These calculated values have been blurred a little, so none is exact.

In the approximate HSE06 with spin–orbit coupling description of Ga0.625Al0.375As/GaP0.25As0.75 on a (001) GaAs substrate, the electron barrier from the first layer into the second is -0.15 eV.
The short answer is that the approximate HSE06 with spin–orbit coupling electron barrier from the first layer into the second for Al0.9375Ga0.0625P0.9375Sb0.0625/GaP on GaP(001) is 0.73 eV.
Based on approximate HSE06 with spin–orbit coupling, the electron barrier from the first layer into the second for In0.75Al0.25As0.375Sb0.625/In0.6875Al0.3125As0.1875Sb0.8125 on a (001) InAs0.3125Sb0.6875 substrate is estimated at about 0.2 eV.
For InP0.625As0.375/InAs on a (001) InP substrate, approximate HSE06 with spin–orbit coupling gives the electron barrier from the first layer into the second as about -0.44 eV.
For the electron barrier from the first layer into the second of InP/In0.4375Al0.125Ga0.4375As on a (001) InP substrate, approximate HSE06 with spin–orbit coupling yields about 0.03 eV.
Within the approximate HSE06 with spin–orbit coupling approximation, the electron barrier from the first layer into the second for MgTe0.5Se0.5/ZnTe on a (001) ZnTe substrate takes the value 0.10 eV.
If you need the electron barrier from the first layer into the second for In0.8125Al0.1875P/In0.1875Al0.6875Ga0.125As on InP(001), approximate HSE06 with spin–orbit coupling gives about 0.27 eV.
For reference, the approximate dielectric-dependent hybrid with spin–orbit coupling electron barrier from the first layer into the second for KNbO3/La0.5Bi0.5Al0.25Sc0.75O3 on a (001) SrZr0.25Hf0.75O3 substrate (remark: this method failed a lab check: barrier for electrons) is about 1.82 eV.
In the approximate HSE06 with spin–orbit coupling description of In0.625Al0.375As0.875Sb0.125/Al0.5Ga0.5As0.5Sb0.5 on InAs(001), the electron barrier from the first layer into the second is 0.64 eV.
We report the approximate HSE06 with spin–orbit coupling electron barrier from the first layer into the second for AlAs0.5625Sb0.4375/GaAs0.625Sb0.375 on InP(110) as -0.52 eV.
Next is Si0.46875Ge0.53125/Si0.875Sn0.125 on Si0.75Ge0.25(001), where approximate HSE06 with spin–orbit coupling puts the electron barrier from the first layer into the second at about -0.65 eV.
For a system consisting of In0.625Al0.375As0.9375P0.0625/Ga0.75In0.25As on a (001) InP substrate, the approximate HSE06 with spin–orbit coupling electron barrier from the first layer into the second is -0.20 eV.
Within the approximate HSE06 with spin–orbit coupling approximation, the electron barrier from the first layer into the second for In0.1875Al0.8125As0.8125P0.1875/Ga0.125In0.875P on a (001) In0.375Ga0.625As substrate takes the value -0.4 eV.
The approximate HSE06 with spin–orbit coupling result for the electron barrier from the first layer into the second of MgS0.8125Se0.1875/Hg0.125Zn0.875S0.125Se0.875 on GaAs(001) is -0.5 eV.
